Approximate values from a learned model for possibly hypothetical materials

| formula | theory | remark | result |
|---|---|---|---|
| β-(AlxGa1−x)2O3 (x = 0.375)/β-Al1.5In0.25Ga0.25O3 interface (substrate: β-Al1.25Ga0.75O3(−201)) | an ML model of a dielectric-dependent hybrid with spin–orbit coupling | this method failed a lab check | CBM of β-Al1.5In0.25Ga0.25O3 relative to β-Al0.75Ga1.25O3 0.37 eV |
| PbSnO3/LaAlxGa1−xO3 (x = 0.5) interface (substrate: BiAl0.75Lu0.25O3(001)) | an ML model of a dielectric-dependent hybrid with spin–orbit coupling | this method failed a lab check | CBM of LaAl0.5Ga0.5O3 relative to PbSnO3 1.87 eV |
| PbSnxTi1−xO3 (x = 0.5)/BaxPb1−xZrO3 (x = 0.5) interface (substrate: NdGaO3(001)) | an ML model of a dielectric-dependent hybrid with spin–orbit coupling | this method failed a lab check | CBM of Ba0.5Pb0.5ZrO3 relative to PbSn0.5Ti0.5O3 0.67 eV |
| SrxPb1−xHfO3 (x = 0.5)/KNbO3 interface (substrate: LaAl0.75Ga0.25O3(001)) | an ML model of a dielectric-dependent hybrid with spin–orbit coupling | this method failed a lab check | CBM of KNbO3 relative to Sr0.5Pb0.5HfO3 -1.90 eV |
| AgTaO3/Sr0.5Ca0.5ZrO3 on KTaO3(001) | an ML model of a dielectric-dependent hybrid with spin–orbit coupling | this method failed a lab check | CBM of Sr0.5Ca0.5ZrO3 relative to AgTaO3 1.77 eV |
| LaxBi1−xScO3 (x = 0.5)/CaHfO3 interface (substrate: GdScO3(001)) | an ML model of a dielectric-dependent hybrid with spin–orbit coupling | this method failed a lab check | CBM of CaHfO3 relative to La0.5Bi0.5ScO3 1.68 eV |
| SrSn0.25Ti0.75O3/NaTa0.25Sb0.75O3 on BaTiO3(001) | an ML model of a dielectric-dependent hybrid with spin–orbit coupling | this method failed a lab check | CBM of NaTa0.25Sb0.75O3 relative to SrSn0.25Ti0.75O3 -0.63 eV |
| Ba0.5Ca0.5Zr0.75Hf0.25O3/CaHf0.5Sn0.5O3 on Sr0.5Ca0.5TiO3(001) | an ML model of a dielectric-dependent hybrid with spin–orbit coupling | this method failed a lab check | CBM of CaHf0.5Sn0.5O3 relative to Ba0.5Ca0.5Zr0.75Hf0.25O3 1.19 eV |
| SrSnxTi1−xO3 (x = 0.25)/PbHfxTi1−xO3 (x = 0.5) interface (substrate: La0.5Y0.5ScO3(001)) | an ML model of a dielectric-dependent hybrid with spin–orbit coupling | this method failed a lab check | CBM of PbHf0.5Ti0.5O3 relative to SrSn0.25Ti0.75O3 0.41 eV |
| β-Al0.5Ga1.5O3/β-Al0.75In0.25GaO3 on β-Al0.75Ga1.25O3(001) | an ML model of a dielectric-dependent hybrid with spin–orbit coupling | this method failed a lab check | CBM of β-Al0.75In0.25GaO3 relative to β-Al0.5Ga1.5O3 0.00 eV |
| BaSnO3/AgTaO3 interface (substrate: Ba0.5Pb0.5TiO3(001)) | an ML model of a dielectric-dependent hybrid with spin–orbit coupling | this method failed a lab check | CBM of AgTaO3 relative to BaSnO3 0.72 eV |
| Ba0.5Pb0.5Zr0.5Sn0.5O3/SrHfO3 interface (substrate: SrTiO3(001)) | an ML model of a dielectric-dependent hybrid with spin–orbit coupling | this method failed a lab check | CBM of SrHfO3 relative to Ba0.5Pb0.5Zr0.5Sn0.5O3 1.43 eV |
| PbHfxTi1−xO3 (x = 0.5)/BaSnxTi1−xO3 (x = 0.25) interface (substrate: LaInO3(001)) | an ML model of a dielectric-dependent hybrid with spin–orbit coupling | this method failed a lab check | CBM of BaSn0.25Ti0.75O3 relative to PbHf0.5Ti0.5O3 -0.68 eV |
| β-(InxGa1−x)2O3 (x = 0.125)/β-(AlxIn1−x)2O3 (x = 0.75) interface (substrate: β-Al0.5Ga1.5O3(−201)) | an ML model of a dielectric-dependent hybrid with spin–orbit coupling | this method failed a lab check | CBM of β-Al1.5In0.5O3 relative to β-In0.25Ga1.75O3 1.02 eV |
| LaYO3/PbZr0.25Sn0.75O3 on K0.5Na0.5NbO3(001) | an ML model of a dielectric-dependent hybrid with spin–orbit coupling | this method failed a lab check | CBM of PbZr0.25Sn0.75O3 relative to LaYO3 -3.05 eV |
| BiAl0.75Y0.25O3/SrSnO3 on SrSnO3(001) | an ML model of a dielectric-dependent hybrid with spin–orbit coupling | this method failed a lab check | CBM of SrSnO3 relative to BiAl0.75Y0.25O3 -0.04 eV |
| β-Ga2O3/β-AlIn0.25Ga0.75O3 on β-Al0.25In0.25Ga1.5O3(010) | an ML model of a dielectric-dependent hybrid with spin–orbit coupling | this method failed a lab check | CBM of β-AlIn0.25Ga0.75O3 relative to β-Ga2O3 0.62 eV |
| β-In0.5Ga1.5O3/β-AlIn0.5Ga0.5O3 on β-Al1.5In0.25Ga0.25O3(010) | an ML model of a dielectric-dependent hybrid with spin–orbit coupling | this method failed a lab check | CBM of β-AlIn0.5Ga0.5O3 relative to β-In0.5Ga1.5O3 0.54 eV |
| β-(AlxGa1−x)2O3 (x = 0.375)/β-(AlxGa1−x)2O3 (x = 0.625) interface (substrate: β-Lu2O3(−201)) | an ML model of a dielectric-dependent hybrid with spin–orbit coupling | this method failed a lab check | CBM of β-Al1.25Ga0.75O3 relative to β-Al0.75Ga1.25O3 0.49 eV |
| β-Al1.25In0.5Ga0.25O3/β-Al0.25In0.25Ga1.5O3 on β-Al0.25Ga1.75O3(010) | an ML model of a dielectric-dependent hybrid with spin–orbit coupling | this method failed a lab check | CBM of β-Al0.25In0.25Ga1.5O3 relative to β-Al1.25In0.5Ga0.25O3 -0.39 eV |
| β-AlGaO3/β-Al0.25In0.25Ga1.5O3 interface (substrate: β-Ga2O3(001)) | an ML model of a dielectric-dependent hybrid with spin–orbit coupling | this method failed a lab check | CBM of β-Al0.25In0.25Ga1.5O3 relative to β-AlGaO3 -0.89 eV |
| PbTiO3/AgTaO3 interface (substrate: PbHf0.25Ti0.75O3(001)) | an ML model of a dielectric-dependent hybrid with spin–orbit coupling | this method failed a lab check | CBM of AgTaO3 relative to PbTiO3 0.39 eV |
| KTaO3/LaScO3 on SrTiO3(001) | an ML model of a dielectric-dependent hybrid with spin–orbit coupling | this method failed a lab check | CBM of LaScO3 relative to KTaO3 2.69 eV |
| BiScxIn1−xO3 (x = 0.75)/KTaO3 interface (substrate: LaYO3(001)) | an ML model of a dielectric-dependent hybrid with spin–orbit coupling | this method failed a lab check | CBM of KTaO3 relative to BiSc0.75In0.25O3 -0.35 eV |
| β-(AlxGa1−x)2O3 (x = 0.75)/β-(AlxIn1−x)2O3 (x = 0.75) interface (substrate: β-Ga2O3(010)) | an ML model of a dielectric-dependent hybrid with spin–orbit coupling | this method failed a lab check | CBM of β-Al1.5In0.5O3 relative to β-Al1.5Ga0.5O3 -0.66 eV |
| β-(AlxGa1−x)2O3 (x = 0.625)/β-Al1.5In0.25Ga0.25O3 interface (substrate: β-Ga2O3(001)) | an ML model of a dielectric-dependent hybrid with spin–orbit coupling | this method failed a lab check | CBM of β-Al1.5In0.25Ga0.25O3 relative to β-Al1.25Ga0.75O3 -0.22 eV |
| β-Al0.75In0.25GaO3/β-Al1.5In0.25Ga0.25O3 on β-Ga2O3(001) | an ML model of a dielectric-dependent hybrid with spin–orbit coupling | this method failed a lab check | CBM of β-Al1.5In0.25Ga0.25O3 relative to β-Al0.75In0.25GaO3 0.43 eV |
| β-Al0.75In0.5Ga0.75O3/β-Al1.5In0.25Ga0.25O3 interface (substrate: β-Al0.5In0.25Ga1.25O3(010)) | an ML model of a dielectric-dependent hybrid with spin–orbit coupling | this method failed a lab check | CBM of β-Al1.5In0.25Ga0.25O3 relative to β-Al0.75In0.5Ga0.75O3 1.00 eV |
| SrSnO3/BaTixGe1−xO3 (x = 0.25) interface (substrate: K0.5Na0.5Ta0.25Nb0.75O3(001)) | an ML model of a dielectric-dependent hybrid with spin–orbit coupling | this method failed a lab check | CBM of BaTi0.25Ge0.75O3 relative to SrSnO3 -0.48 eV |
| β-AlGaO3/β-AlIn0.25Ga0.75O3 on β-In0.5Ga1.5O3(−201) | an ML model of a dielectric-dependent hybrid with spin–orbit coupling | this method failed a lab check | CBM of β-AlIn0.25Ga0.75O3 relative to β-AlGaO3 -0.13 eV |
| β-Al1.5Ga0.5O3/β-AlIn0.5Ga0.5O3 on β-Ga2O3(−201) | an ML model of a dielectric-dependent hybrid with spin–orbit coupling | this method failed a lab check | CBM of β-AlIn0.5Ga0.5O3 relative to β-Al1.5Ga0.5O3 -0.93 eV |
| KTaxNb1−xO3 (x = 0.75)/BaSnO3 interface (substrate: La0.5Bi0.5Al0.25In0.75O3(001)) | an ML model of a dielectric-dependent hybrid with spin–orbit coupling | this method failed a lab check | CBM of BaSnO3 relative to KTa0.75Nb0.25O3 -0.36 eV |